ML estimates for possibly hypothetical materials:

| compound | method | remark | separation work [J/m^2] |
|---|---|---|---|
| Cu₃Au (111)–HfC (110) (rock salt type) interface | ML-r2SCAN+rVV10 | this method failed a lab check | 3.44 |
| NiAl (110)–B₂O₃ (011̄1) (trigonal boria type) interface | ML-r2SCAN+rVV10 | this method failed a lab check | 0.27 |
| Ba (110)–WB (112) (α-MoB type) interface | ML-r2SCAN+rVV10 | this method failed a lab check | 2.05 |
| CuZn (110)–Al-terminated Ti₃AlC₂ (0001) (312 MAX type) interface | ML-r2SCAN+rVV10 | this method failed a lab check | 2.76 |
| Ag (001)–TaSi₂ (112̄1) (C40 type) interface | ML-r2SCAN+rVV10 | this method failed a lab check | 2.22 |
| Au (001)–TiSi-terminated Ti₅Si₃ (0001) (Mn5Si3 type) interface | ML-r2SCAN+rVV10 | this method failed a lab check | 3.09 |
| Pt₃Sn (111)–Pd-terminated PdCoO₂ (0001) (delafossite type) interface | ML-r2SCAN+rVV10 | this method failed a lab check | 4.02 |
| Re (0001)–La-terminated La₂SiO₅ (010) (X1 oxyorthosilicate type) interface | ML-r2SCAN+rVV10 | this method failed a lab check | 1.20 |
| Al(001) on Pt-ended PtCoO2(0001) (delafossite structure) | ML-r2SCAN+rVV10 | this method failed a lab check | 5.83 |
| W (110)–Ta₂C (011̄2) (anti-CdI2 type) interface | ML-r2SCAN+rVV10 | this method failed a lab check | 4.42 |
| NiAl (110)–B-terminated HfB₂ (0001) (aluminium diboride type) interface | ML-r2SCAN+rVV10 | this method failed a lab check | 4.06 |
| Sb (0001)–PbO (001) (litharge type) interface | ML-r2SCAN+rVV10 | this method failed a lab check | 0.27 |